Surrogate-model predictions

estimated r2SCAN+rVV10 gives PdCu3(110) on a CuInSe2(101) substrate (remark: this method failed a lab check: work of separation) a W_sep of 1.7 J m⁻².